Surrogate-model predictions

* P21/c TaON(100) on Fm-3m CaF2(110): ML-predicted r2SCAN+rVV10 work of separation (WoS) 0.96 J/m^2
* NdCd(100) [Pm-3m]/Ga2O3(100) [C2/m] interface: ML-predicted r2SCAN+rVV10 (remark: this method failed a lab check: work of separation) work of separation (WoS) 1.8 J/m^2
* Cu3Al(021) [Pmmn]/CaAgP(10-10) [P-62m] interface: ML-predicted r2SCAN+rVV10 (remark: this method failed a lab check: work of separation) work of separation (WoS) 2.13 J/m^2
* Fm-3m Ir2P(111) on P-6m2 MoP(10-10): ML-predicted r2SCAN+rVV10 work of separation (WoS) 3.28 J/m^2
* P63/mmc PtSn(10-11) on P21/m Nb2Se3(10-1): ML-predicted r2SCAN+rVV10 work of separation (WoS) 1.12 J/m^2
* BiOCl(001) [P4/nmm]/LaAlO3(01-12) [R-3c] interface: ML-predicted r2SCAN+rVV10 work of separation (WoS) 0.45 J/m^2
* Ru5Si3(110) [Pbam]/TmAu(110) [Pm-3m] interface: ML-predicted r2SCAN+rVV10 work of separation (WoS) 3.47 J/m^2
* SrTe(100) [Fm-3m]/TeO2(101) [P4_12_12] interface: ML-predicted r2SCAN+rVV10 work of separation (WoS) 0.75 J/m^2
* YB2(10-11) [P6/mmm]/V2C(111) [Pbcn] interface: ML-predicted r2SCAN+rVV10 work of separation (WoS) 3.67 J/m^2
* Ta2C(0001) [P-3m1]/V5Si3(101) [I4/mcm] interface: ML-predicted r2SCAN+rVV10 work of separation (WoS) 4.91 J/m^2
* P4/nmm BaHCl(001) on P212121 BaSiO3(001): ML-predicted r2SCAN+rVV10 work of separation (WoS) 0.56 J/m^2
* YPt2(111) [Fd-3m]/ErMg(110) [Pm-3m] interface: ML-predicted r2SCAN+rVV10 work of separation (WoS) 3.43 J/m^2
* MgTe2O5(001) [Pbcn]/Xe(110) [Fm-3m] interface: ML-predicted r2SCAN+rVV10 work of separation (WoS) 0.17 J/m^2
* PdCoO2(01-15) [R-3m]/Mo5Si3(110) [I4/mcm] interface: ML-predicted r2SCAN+rVV10 work of separation (WoS) 3.49 J/m^2
* P-3m1 Sc2C(01-11) on Pa-3 RuTe2(100): ML-predicted r2SCAN+rVV10 (remark: this method failed a lab check: work of separation) work of separation (WoS) 1.78 J/m^2
* I4/mcm Ni2B(101) on P213 OsSi(110): ML-predicted r2SCAN+rVV10 (remark: this method failed a lab check: work of separation) work of separation (WoS) 4.65 J/m^2